Learned estimates of DFT results for known or invented materials (not simulated directly):

formula	symmetry	case	method	remark	transition level above valence band (+1/0) [eV]
Cu6SnWS8	F-43m	Nb on Sn's site	ML-HSE06	further charges may be stable	1.0
BaGa2O6	P-31m, trigonal	interstitial oxygen (O_i)	ML-HSE06	further charges may be stable	1.1
K3VO3S	P2_1/m, monoclinic	chlorine replacing oxygen (Cl_O)	ML-HSE06	further charges may be stable	2.0
Ga2AsP	Immm	Ga vacancy	ML-HSE06	further charges may be stable	0.4
Hf2SnS6	C2/m, monoclinic	interstitial hafnium (Hf_i)	ML-r2SCAN+rVV10 with HSE06 band edges	further charges may be stable	1.4
Bi2Se2S	R3m, rhombohedral	tin replacing bismuth (SnBi)	ML-HSE06	further charges may be stable	0.8
Zn3Te2Se	Cc, monoclinic	aluminum replacing zinc (AlZn)	ML-r2SCAN+rVV10 with HSE06 band edges	further charges may be stable	2.2
Ni4O(AsO4)2	P2_1/c, monoclinic	hydrogen interstitial (H_i)	ML-HSE06	further charges may be stable	3.3
MgCN2	R-3m, rhombohedral	silicon replacing nitrogen (SiN)	ML-HSE06	further charges may be stable	2.2
AgSbO2	C2/c, monoclinic	antisite oxygen on the antimony sublattice (OSb)	ML-r2SCAN with HSE06 band edges	further charges may be stable	0.5
GaAlP2	R3m, rhombohedral	chromium replacing gallium (CrGa)	ML-HSE06	further charges may be stable	0.3
YBO2Se	Cmc21	Si on B's site	ML-r2SCAN with HSE06 band edges	further charges may be stable	1.5
Cs2RbPaS4	P2/m, monoclinic	calcium replacing rubidium (CaRb)	ML-r2SCAN+rVV10 with HSE06 band edges	further charges may be stable	2.2
TlAgMn3Te4	Ima2	Mn vacancy	ML-HSE06	further charges may be stable	0.1
Ba2AlNbO6	P-3m1, trigonal	interstitial oxygen (O_i)	ML-HSE06	further charges may be stable	0.8
CdAl2Te4	I-4, tetragonal	indium replacing cadmium (InCd)	ML-HSE06	further charges may be stable	1.9
Mg2SiS4	Pnma	Si vacancy	ML-r2SCAN with HSE06 band edges	further charges may be stable	1.6
MgWHfO6	P2_12_12, orthorhombic	interstitial oxygen (O_i)	ML-r2SCAN+rVV10 with HSE06 band edges	further charges may be stable	1.5
PbO	P4/nmm	La on Pb's site	ML-HSE06	further charges may be stable	1.9
BeSiAs2	I-42d	Cr on Be's site	ML-HSE06	further charges may be stable	0.3
Zn4P6ON12	I-43m, cubic	germanium replacing nitrogen (GeN)	ML-r2SCAN with HSE06 band edges	further charges may be stable	2.2
MgNb2O6	Pbcn, orthorhombic	tungsten replacing niobium (WNb)	ML-DD-RSH-CAM	further charges may be stable	4.5
Ga3AlP4	I-42m, tetragonal	silicon replacing gallium (SiGa)	ML-r2SCAN with HSE06 band edges	further charges may be stable	2.2
Ca3SiO	Pnma	P on Si's site	ML-r2SCAN with HSE06 band edges	further charges may be stable	0.6
NbO(AsO4)	P4/n, tetragonal	tungsten replacing niobium (WNb)	ML-HSE06	further charges may be stable	3.6
K3AlBi2	R-3, rhombohedral	interstitial potassium (K_i)	ML-HSE06	further charges may be stable	0.8
Cu3VTe4	P-43m, cubic	iodine replacing tellurium (I_Te)	ML-r2SCAN+rVV10 with HSE06 band edges	further charges may be stable	0.4
CaSeO4	Pbcn, orthorhombic	oxygen vacancy (VO)	ML-DD-RSH-CAM	further charges may be stable	3.0
BaLaSbO6	P-31c, trigonal	oxygen vacancy (VO)	ML-r2SCAN with HSE06 band edges	further charges may be stable	1.5
AgZn3InS5	P1, triclinic	aluminum replacing zinc (AlZn)	ML-r2SCAN with HSE06 band edges	further charges may be stable	2.4
Ga3SbO6F2	Cmmm	F vacancy	ML-DD-RSH-CAM	further charges may be stable	5.3
Ag2Mo2O7	P-1	Cl on O's site	ML-HSE06	further charges may be stable	2.0